SnHgNa2Se2S2 (100) (space group P21) / an ML model of the study of adsorption in HSE06 (starting from r2SCAN's structures) / Ead of N using HSE06 2.42 eV
Al3ReY2 (0001) (space group R-3m) / an ML model of the study of adsorption in HSE06+D4 (starting from r2SCAN's structures) / HSE06-D4 Ead of C 1.58 eV
HfSrSi2O7 (100) (space group C2) / ML-RPBE / DFT (RPBE) adsorption energy for H* 1.11 eV
Ga4RhF15 (space group R-3c), (11-20) surface / an ML model of the study of adsorption in HSE06 (starting from r2SCAN's structures) / adsorption energy E_ads of CO calculated with the HSE06 hybrid functional -1.86 eV
VCdAgO4 (102) (space group Pnma) / an ML model of the study of adsorption in HSE06 (starting from r2SCAN's structures) / adsorption energy E_ads of CO calculated with the HSE06 hybrid functional -0.64 eV
Zn7Ni5Ca (121) (space group Imm2) / ML-RPBE / DFT (RPBE) adsorption energy for O* -0.49 eV
Pd2SiP (001) (space group Pbca) / ML-r2SCAN / E_ads(F) from r2SCAN -1.03 eV
Ca3Y6O2N2Se6F2 (001) (space group P-1) / ML-RPBE / DFT (RPBE) adsorption energy for C* 4.32 eV
Ga3Zn9Al5N (011) (space group Pm) / an ML model of the study of adsorption in HSE06+D4 (starting from r2SCAN's structures) / energy of adsorption of OH from the D4-corrected HSE06 hybrid functional -1.16 eV
Sc6MoBi2 (space group P-62m), (10-10) surface / ML-RPBE / DFT (RPBE) adsorption energy for H* -1.00 eV
Pt3Ni2 (01-1) (space group P-1) / ML-RPBE / CO adsorption energy (RPBE) -1.45 eV
Al3Mn5B2 (211) (space group P4/mbm) / ML-r2SCAN / E_ads(F) from r2SCAN -1.68 eV
Al4V2Sc (110) (space group I4/mmm) / ML-RPBE / DFT (RPBE) adsorption energy for H* -0.49 eV
SnHf2O6 (110) (space group P42/mnm) / an ML model of the study of adsorption in HSE06+D4 (starting from r2SCAN's structures) / HSE06-D4 Ead of H -1.12 eV
Zn2Si3Nb2N4 (132) (space group Cm) / ML-r2SCAN / energy of adsorption of CO (r²SCAN meta-GGA) -1.47 eV
V2PbCaO8 (221) (space group C2) / an ML model of the study of adsorption in HSE06+D4 (starting from r2SCAN's structures) / energy of adsorption of H2O from the D4-corrected HSE06 hybrid functional -1.13 eV
In3Ge (310) (space group Pm-3m) / ML-r2SCAN / E_ads(S) from r2SCAN -0.60 eV
Co4InC2O (10-11) (space group P63/mmc) / ML-r2SCAN / energy of adsorption of H2O (r²SCAN meta-GGA) -0.65 eV
ordered Ta0.5Nb2.5Sn (110) (space group P-4m2) / ML-r2SCAN / E_ads(N) from r2SCAN -2.88 eV
Eu6SbO12 (0001) (space group R-3) / ML-RPBE / DFT (RPBE) adsorption energy for H* -1.60 eV
Ti3YN (010) (space group Pmn21) / an ML model of the study of adsorption in HSE06+D4 (starting from r2SCAN's structures) / HSE06-D4 Ead of N -3.02 eV
NiMnAs (001) (space group Pnma) / ML-RPBE / DFT (RPBE) adsorption energy for O* 0.25 eV
Ti5NbPt2 (space group P-4m2), (111) surface / an ML model of the study of adsorption in HSE06+D4 (starting from r2SCAN's structures) / energy of adsorption of CO from the D4-corrected HSE06 hybrid functional -3.57 eV
GaFe3 (10-10) (space group P63/mmc) / ML-r2SCAN / energy of adsorption of CO (r²SCAN meta-GGA) -1.73 eV
MgTe2 (space group Pa-3), (100) surface / ML-RPBE / OH adsorption energy (RPBE) 0.39 eV
HfMn4Al (space group F-43m), (211) surface / ML-RPBE / DFT (RPBE) adsorption energy for O* -2.17 eV
Ni7Y3B2 (10-10) (space group P63/mmc) / ML-RPBE / DFT (RPBE) adsorption energy for C* 1.80 eV
T2-phase Nb5GeB2 (100) / an ML model of the study of adsorption in HSE06 (starting from r2SCAN's structures) / Ead of Cl using HSE06 -2.81 eV
InY4N3 (010) (space group Cmcm) / ML-BEEF-vdW, on RPBE's structures / BEEF-vdW-computed energy of adsorption for OH -1.97 eV
MnRu2O4 (space group Pnma), (011) surface / ML-RPBE / DFT (RPBE) adsorption energy for N* 0.05 eV
Al6Ca2O11 (100) (space group C2/m) / ML-BEEF-vdW, on RPBE's structures / adsorption energy ΔE_H calculated with the BEEF-vdW functional 1.76 eV
Pr2Ni12N7 (space group P-6), (10-10) surface / ML-RPBE / DFT (RPBE) adsorption energy for N* 0.23 eV